formula  space group  system  theory  remark  result
two-layer InI₂  -  -  ML-r²SCAN+rVV10  this method failed a lab check  separation work 0.18 J m-2
AlPdAsO6  P42nm  -  ML-r²SCANh  -  predicted VBM–CBM gap 2.0 eV
amorphous Sb65S27Si8  -  -  ML-r²SCAN+rVV10  a learned potential made the glass  elastic modulus 27 GPa
Zr4Ti6Mn9Nb6Ge5  P-6m2  -  ML-r2SCAN  -  room-temperature resistivity 147 μΩ cm
tetragonal Ti₃TaNi₁₂  #123  -  ML-r2SCAN  -  room-temperature resistivity 21 μΩ cm
amorphous Si89Co11 oxide  -  -  ML-r2SCAN  a learned potential made the glass  ε(0) 4.1
Lu3Sc9Nb2O23  Cmce  at 300 K  ML-r2SCAN  -  lattice thermal conductivity κl in the absence of isotopic disorder 4 W/m·K
tetragonal SrCuSeF  #129  F-site O, in the growth limit that most favours this defect  ML-r²SCAN with HSE06 band edges  further charges may be stable  formation energy ΔEf with the Fermi level at the center of the bandgap -0.3 eV
two-layer NbS₂Br₂  -  -  ML-r²SCAN+rVV10  this method failed a lab check  separation work 0.22 J m-2
rhombohedral Zn₂Fe₃LaO₈  #166  -  ML-r²SCAN+U  without LO-TO splitting  highest-frequency Γ mode without LO–TO splitting 654 cm^-1
Sm2Cu2Cd  P4/mbm  Sm and Cu on each other's sites, charge: 0  ML-r²SCAN+rVV10  -  formation energy of a close antisite pair 2.3 eV
AlGaSb (Al fraction 0.125)–AlGaSb (Al fraction 0.625) heterointerface, strained to In₀.₃₇₅Al₀.₆₂₅As (110)  -  -  ML-HSE06+SOC  this method failed a lab check  valence-band offset (Al₀.₁₂₅Ga₀.₈₇₅Sb minus Al₀.₆₂₅Ga₀.₃₇₅Sb) 0.2 eV